At the ML-r2SCAN level, AuTiSe2 [R3m] shows a plasma frequency of 2.33 eV.